Output of a DFT surrogate (not calculations).

| Compound | Symmetry | Case | Method | Remark | Result |
|---|---|---|---|---|---|
| (100)-oriented cubic Ag3AsO4 surface | P-43n | from the bulk band edges | ML-r2SCAN | - | ionisation energy 6.04 eV |
| amorphous La56Hf24Al20 oxynitride with 37% N | - | - | ML-r2SCAN+rVV10 | a learned potential made the glass | Young's modulus E 94 GPa |